Estimated by a model fitted to DFT

compound & symmetry & system & functional & migration barrier [eV] \\
\hline
SiC & F-43m & Mo migration by the vacancy mechanism, 3C, on C's site, paired with a vacancy of C, charge 0 & ML-estimated r2SCAN & 5.47 \\
Al2O3 & R-3c & Cr migration by the interstitial mechanism, corundum, charge +2 & estimated r2SCAN & 3.82 \\